Q: What does ML-r2SCAN+rVV10 shifted to the HSE06 gap give for Rb2NaNbS4 (I-42m)?
A: The ideal solar cell efficiency η (thickness L = 0.5 μm, direct absorption) is 2.8 %.

Task: estimate the ML-r2SCAN+rVV10 shifted to the HSE06 gap result for Rb4Pa2NiPd3S12 (P6_3/mmc).
Answer: ideal solar cell efficiency η (thickness L = 0.5 μm, direct absorption) 23.9 %

Task: estimate the ML-r2SCAN+rVV10 shifted to the HSE06 gap result for Pb3OI3Br (P2_1/m).
Answer: ideal solar cell efficiency η (thickness L = 0.5 μm, direct absorption) 2.9 %

Task: estimate the ML-r2SCAN shifted to the HSE06 gap result for Li4Ba3As4 (Immm).
Answer: ideal solar cell efficiency η (thickness L = 0.5 μm, direct absorption) 10.0 %